Surrogate-model predictions

[surrogate HSE06] bixbyite indium sesquioxide (Ia-3, #206), complex formed by N on the O site and Li on the In site (N_O–Li_In): E_b (positive = bound) for Fermi level at the host's own trapped hole's level = 3.48 eV
[ML-estimated HSE06] cubic diamond (carbon), complex formed by interstitial Cr and As at a substitutional site (Cr_i–As_C): E_b (positive = bound) for Fermi level in the middle of the gap = -0.18 eV
[ML-estimated HSE06] beta-gallia (C2/m, #12), complex formed by the Ga self-interstitial and interstitial Co (Ga_i–Co_i): E_b (positive = bound) for Co_i (q = +1) + Ga_i (q = +1) + 2 e⁻ -> (Co_i–Ga_i) (q = 0) = 0.18 eV
[surrogate HSE06] monoclinic zirconium oxide, complex formed by W on the Zr site and Al on the Zr site (W_Zr–Al_Zr): E_b (positive = bound) for Fermi level at the host's own trapped hole's level = 0 eV
[surrogate HSE06] indium gallium zinc oxide (P2/m, #10), complex formed by P on the Ga site and Be on the Zn site (P_Ga–Be_Zn), ordered alloy structure: E_b (positive = bound) for Fermi level at the conduction band minimum = 0.17 eV
[ML-HSE06] diamond-cubic germanium (Fd-3m, #227), complex formed by interstitial Ni and Bi at a substitutional site (Ni_i–Bi_Ge): E_b (positive = bound) for neutral defects = -0.1 eV
[ML-predicted HSE06] wurtzite aluminium nitride, complex formed by P on the Al site and Ga on the Al site (P_Al–Ga_Al): E_b (positive = bound) for Ga_Al (q = 0) + P_Al (q = +2) -> (Ga_Al–P_Al) (q = +2) = 0.01 eV
[estimated HSE06] sapphire (aluminium oxide), complex formed by an Al-site vacancy and Mn on the Al site (V_Al–Mn_Al): E_b (positive = bound) for Mn_Al (q = +1) + V_Al (q = +1) -> (Mn_Al–V_Al) (q = +2) = 0.73 eV
[ML-predicted HSE06] rutile (titanium(IV) oxide), complex formed by interstitial Li and Nb on the Ti site (Li_i–Nb_Ti): E_b (positive = bound) for Fermi level at the host's own trapped hole's level = -0.05 eV
[ML-estimated HSE06] ferroelectric orthorhombic hafnium dioxide, complex formed by Mg on the Hf site and Li on the Hf site (Mg_Hf–Li_Hf): E_b (positive = bound) for Li_Hf (q = 0) + Mg_Hf (q = 0) -> (Li_Hf–Mg_Hf) (q = 0) = 1.54 eV
[estimated HSE06] C-type yttrium(III) oxide, complex formed by interstitial Fe and Li on the Y site (Fe_i–Li_Y): E_b (positive = bound) for Li_Y (q = -2) + Fe_i (q = +3) -> (Li_Y–Fe_i) (q = +1) = 3.15 eV
[ML-predicted HSE06] α-tin(II) oxide, complex formed by interstitial Be and Mn on the Sn site (Be_i–Mn_Sn): E_b (positive = bound) for Mn_Sn (q = -1) + Be_i (q = +2) -> (Mn_Sn–Be_i) (q = +1) = 1 eV
[ML-predicted HSE06] zinc-blende GaP (F-43m), S on P's site next to a vacancy of Ga: E_b (positive = bound) for S_P (q = +1) + V_Ga (q = 0) -> (S_P–V_Ga) (q = +1) = 0.59 eV
[surrogate HSE06] wurtzite GaN (P63mc), Ba on Ga's site next to C on Ga's site: E_b (positive = bound) for Ba_Ga (q = -1) + C_Ga (q = +1) -> (Ba_Ga–C_Ga) (q = 0) = 1.59 eV
[surrogate HSE06] rock-salt magnesium monoxide, complex formed by interstitial Co and an O antisite on the Mg site (Co_i–O_Mg): E_b (positive = bound) for neutral defects = 3.8 eV
[surrogate HSE06] 4H-carborundum (P63mc, #186), complex formed by S on the C site and F on the C site (S_C–F_C): E_b (positive = bound) for neutral defects = 1.71 eV
[ML-predicted HSE06] wurtzite zinc monoxide, complex formed by C on the O site and Al on the Zn site (C_O–Al_Zn): E_b (positive = bound) for Al_Zn (q = +1) + C_O (q = 0) -> (Al_Zn–C_O) (q = +1) = -0.11 eV
[ML-predicted HSE06] cuprite dicopper oxide, complex formed by N on the O site and Ga on the O site (N_O–Ga_O): E_b (positive = bound) for Ga_O (q = +1) + N_O (q = -1) -> (Ga_O–N_O) (q = 0) = 1.02 eV
[estimated HSE06] elemental silicon-I, complex formed by interstitial vanadium and interstitial O: E_b (positive = bound) for O_i (q = 0) + vanadium_i (q = 0) -> (O_i–vanadium_i) (q = 0) = 0.66 eV
[ML-HSE06] cubic zinc(II) sulfide, complex formed by Zr on the Zn site and Sn on the Zn site (Zr_Zn–Sn_Zn): E_b (positive = bound) for Fermi level at the valence band maximum = -1.55 eV
[ML-estimated HSE06] beta-trisilicon tetranitride, complex formed by I on the N site and Ge on the Si site (I_N–Ge_Si): E_b (positive = bound) for Ge_Si (q = 0) + I_N (q = +2) -> (Ge_Si–I_N) (q = +2) = 0.1 eV
[ML-HSE06] zinc-blende InP (F-43m), La on In's site next to Y on In's site: E_b (positive = bound) for La_In (q = 0) + Y_In (q = 0) -> (La_In–Y_In) (q = 0) = -0.04 eV
[ML-HSE06] 2H-WS2 (P63/mmc), Cl on S's site next to a vacancy of S: E_b (positive = bound) for Cl_S (q = +1) + V_S (q = 0) -> (Cl_S–V_S) (q = +1) = 0.06 eV
[ML-predicted HSE06] Si2N2O (Cmc21), O on N's site next to interstitial Cl: E_b (positive = bound) for Fermi level at the conduction band minimum = 0.24 eV